Estimates for ideal, clean interfaces

1. P4/mmm NbRu(101) on Fm-3m Ag(110): ML-r²SCAN+rVV10 work of separation 2.6 J/m2
2. tetragonal Ca2ZnN2(110) on top of hexagonal ZnO(10-10): ML-r²SCAN+rVV10 work of separation 1.5 J/m2
3. Ag(001) in contact with graphite-structured C(0001): ML-r²SCAN+rVV10 (remark: this method failed its lab check) work of separation 0.5 J/m2
4. tetragonal Pd4S(100) on top of trigonal NiTe2(0001): ML-r²SCAN+rVV10 work of separation 2 J/m2